At the ML-DFT-r2SCAN level, WB2 on InAlAs2(001) shows an interface energy of 1.8 J/m².

At the ML-DFT-r2SCAN level, NbN on AlGaAs2(001) shows an interface energy of 0.3 J/m².

At the ML-DFT-r2SCAN level, the Sc2Pt/ZnO(0001) contact shows an interface energy of -5.5 J/m².

According to ML-DFT-r2SCAN, the PdSb/ZnO(0001) contact has an interface energy of 1.2 J/m².

According to ML-DFT-r2SCAN, PdSn4 on InAlP2(001) has an interface energy of 0.6 J/m².

At the ML-DFT-r2SCAN level, the VSi2/Cd2SeTe(001) contact shows an interface energy of 1.6 J/m².

At the ML-DFT-r2SCAN level, the Y/AlGaN2(000-1) contact shows an interface energy of -2.0 J/m².

At the ML-DFT-r2SCAN level, OsB2 on AlGaSb2(001) shows an interface energy of 1.3 J/m².

At the ML-DFT-r2SCAN level, the YIn3/CdTe(110) contact shows an interface energy of 0.0 J/m².

According to ML-DFT-r2SCAN, the Sr/In2AsP(001) contact has an interface energy of -3.0 J/m².

According to ML-DFT-r2SCAN, the TaC/ZnO(000-1) contact has an interface energy of -1.8 J/m².

According to ML-DFT-r2SCAN, the CuGa2/GaN(10-10) contact has an interface energy of 1.1 J/m².